# Approximate values from a learned model for known or invented materials (not simulated directly)

Y3BO3N2 (Pnma, no. 62) by ML-DFT (r2SCAN) => electron effective mass 0.68 mₑ
Sr8Mg16TiPo7O48 (Pc, no. 7) by ML-DFT (r2SCAN) => electron effective mass 0.92 mₑ
CsPBrF3 (P-1, no. 2) by ML-DFT (r2SCAN) => electron effective mass 3.4 mₑ
PbCeV2O8 (I-4m2, no. 119) by ML-DFT (r2SCAN) => electron effective mass 32 mₑ
Cs2(SeH)I (P21/m, no. 11) by ML-r²SCAN+rVV10 => electron effective mass 0.40 mₑ
Cs2PdF6 (Fm-3m, no. 225) by ML-DFT (r2SCAN) => electron effective mass 4.9 mₑ
MgTi2O4 (P41212) by ML-DFT (r2SCAN) => electron effective mass 5.2 mₑ
TlGdZn2F8 (I422, no. 97) by ML-DFT (r2SCAN) => electron effective mass 1.21 mₑ
C8H9CuN5O3Se (P-1, no. 2) by ML-r²SCAN+rVV10 => electron effective mass 21.7 mₑ
(C6H4S4)(C6O2I4) (P-1) by ML-DFT (r2SCAN) => electron effective mass 3.4 mₑ
AuCl2 (P-1, no. 2) by ML-r²SCAN+rVV10 => electron effective mass 1.31 mₑ
S8H16N2O6 (P21/c, no. 14) by ML-r²SCAN+rVV10 => electron effective mass 3.5 mₑ
LaZnSnH (P3m1) by ML-HSE06 with spin-orbit coupling where it matters, over all directions => electron effective mass 0.275 mₑ
P2S7 (P21/c) by ML-r²SCAN, without spin-orbit coupling, over all directions => electron effective mass 1.96 mₑ
Na2LiAsSe4 (I-4) by ML-r²SCAN+rVV10 => electron effective mass 0.77 mₑ
CoW3(PO4)6 (R3, no. 146) by ML-r²SCAN+U => electron effective mass 3.9 mₑ